Machine-learning estimates, not calculations

Task: estimate the ML-DFT-HSE06 result for the tantalum–beryllium complex (Ta_Zn–Beᵢ) in wurtzite OZn (P6₃mc) (remark: shallow levels aren't counted).
Answer: transition level above valence band (+5/+4) 1.22 eV

Q: What does ML-DFT-HSE06 give for the germanium–sulfur complex (Ge_C–S_C) in 4H-CSi (remark: shallow levels aren't counted)?
A: The transition level above valence band (+2/+1) is 2.6 eV.

Task: estimate the estimated DFT-HSE06 result for interstitial C next to interstitial Li in alpha-quartz SiO2 (P3221) (remark: shallow levels aren't counted).
Answer: transition level above valence band (+2/+1) 2.22 eV

Task: estimate the ML-predicted DFT-HSE06 result for the copper–oxygen complex (Cu_W–Oᵢ) in 2H-Se₂W (remark: shallow levels aren't counted).
Answer: transition level above valence band (0/-1) 0.37 eV

Q: What does ML-estimated DFT-HSE06 give for the rhenium–fluorine complex (Re_Hf–Fᵢ) in monoclinic HfO₂ (remark: shallow levels aren't counted)?
A: The transition level above valence band (-1/-2) is 5.02 eV.

Q: What does ML-predicted DFT-HSE06 give for interstitial O next to interstitial vanadium (V, which isn't a vacancy) in diamond cubic Si (Fd-3m) (remark: shallow levels aren't counted)?
A: The transition level above valence band (+1/0) is 1.1 eV.

Task: estimate the ML-DFT-HSE06 result for the magnesium–titanium complex (Mg_Zn–Ti_Zn) in zincblende TeZn (remark: shallow levels aren't counted).
Answer: transition level above valence band (+2/+1) 0.42 eV

Task: estimate the surrogate DFT-HSE06 result for the iron–iron complex (Feᵢ–Feᵢ) in α-Al₂O₃ (R3̄c) (remark: shallow levels aren't counted).
Answer: transition level above valence band (-1/-2) 8.08 eV

Q: What does estimated DFT-HSE06 give for the indium–vacancy complex (In_Ga–Vac_Ga) in wurtzite GaN (P6₃mc) (remark: shallow levels aren't counted)?
A: The transition level above valence band (+1/0) is 0.69 eV.

Task: estimate the ML-predicted DFT-HSE06 result for As on O's site next to interstitial H in rutile SnO2 (P42/mnm) (remark: shallow levels aren't counted).
Answer: transition level above valence band (+1/0) 1.57 eV

Task: estimate the ML-predicted DFT-HSE06 result for the iron–manganese complex (Feᵢ–Mnᵢ) in ceria (CeO₂) (remark: shallow levels aren't counted).
Answer: transition level above valence band (+4/+3) 1.85 eV

Task: estimate the ML-estimated DFT-HSE06 result for the sodium–vacancy complex (Na_Si–Vac_Si) in HfO₄Si (I4₁/amd) (remark: shallow levels aren't counted).
Answer: transition level above valence band (+1/0) 1.4 eV

Task: estimate the ML-estimated DFT-HSE06 result for the silicon–chromium complex (Si_Al–Crᵢ) in wurtzite AlN (P6₃mc) (remark: shallow levels aren't counted).
Answer: transition level above valence band (0/-1) 5.2 eV

Q: What does estimated DFT-HSE06 give for the indium–silicon complex (In_Hf–Si_Hf) in ordered Hf₀.₅Zr₀.₅O₂ (Pc) (ordered alloy structure) (remark: shallow levels aren't counted)?
A: The transition level above valence band (-1/-3) is 5.13 eV.

Task: estimate the ML-estimated DFT-HSE06 result for the yttrium–lithium complex (Y_La–Liᵢ) in A-La₂O₃ (remark: shallow levels aren't counted).
Answer: transition level above valence band (+1/0) 5.04 eV

Task: estimate the estimated DFT-HSE06 result for the indium–tellurium complex (In_Ge–Te_O) in alpha-quartz GeO₂ (remark: shallow levels aren't counted).
Answer: transition level above valence band (0/-1) 3.02 eV

Q: What does surrogate DFT-HSE06 give for the niobium–phosphorus complex (Nb_Mo–P_Mo) in 2H-MoS₂ (P6₃/mmc) (remark: shallow levels aren't counted)?
A: The transition level above valence band (-1/-2) is 0.7 eV.

Q: What does ML-estimated DFT-HSE06 give for Lu on Si's site next to Si on N's site in beta-Si3N4 (P63/m) (remark: shallow levels aren't counted)?
A: The transition level above valence band (+4/+3) is 0.91 eV.

Q: What does surrogate DFT-HSE06 give for the copper–vacancy complex (Cu_Be–Vac_Be) in wurtzite BeO (remark: shallow levels aren't counted)?
A: The transition level above valence band (+1/0) is 1.04 eV.

Q: What does surrogate DFT-HSE06 give for the tellurium–tungsten complex (Te_O–W_Si) in sinoite (N₂OSi₂) (remark: shallow levels aren't counted)?
A: The transition level above valence band (+1/0) is 2.92 eV.

Q: What does ML-DFT-HSE06 give for the sulfur–oxygen complex (S_O–Oᵢ) in beta-Ga₂O₃ (remark: shallow levels aren't counted)?
A: The transition level above valence band (0/-2) is 3.34 eV.

Q: What does ML-DFT-HSE06 give for the nickel–vacancy complex (Ni_Si–Vac_O) in zircon (O₄SiZr) (remark: shallow levels aren't counted)?
A: The transition level above valence band (+1/0) is 1.6 eV.

Task: estimate the surrogate DFT-HSE06 result for Sn on Zr's site next to interstitial Cu in monoclinic ZrO2 (P21/c) (remark: shallow levels aren't counted).
Answer: transition level above valence band (-1/-3) 4.95 eV

Task: estimate the ML-predicted DFT-HSE06 result for interstitial Cr next to interstitial Ni in zinc-blende InP (F-43m) (remark: shallow levels aren't counted).
Answer: transition level above valence band (+2/+1) 0.38 eV